Approximate values from a learned model for real and hypothetical materials (not simulated directly).

melt-quenched amorphous W₅₉P₂₈N₁₃ (density 2.024 g/cm³) by ML-r²SCAN+rVV10 (remark: a learned potential made the glass) => modulus of elasticity in tension 190 GPa
rhombohedral MgSi₂B₆(022̄1) slab (space group No. 160), from the bulk band edges by ML-HSE06 => valence band maximum below the vacuum level 5.30 eV
cubic InLaGe₄Si₂ (space group No. 200) by ML-r2SCAN => intraband plasma frequency 2.63 eV
tetragonal Cu₂PdGa (space group No. 123) by ML-r2SCAN => intraband plasma frequency 7.04 eV